These calculated values have been blurred a little, so none is exact

[approximate HSE06] monoclinic HfO2, Si on Hf's site next to Ta on Hf's site (remark: some electrons of Si_Hf–Ta_Hf(-3) may be the host's own; some electrons of Si_Hf(-2) may be the host's own): reaction energy gain for Si_Hf(-2) + Ta_Hf(-1) → Si_Hf–Ta_Hf(-3) = -0.05 eV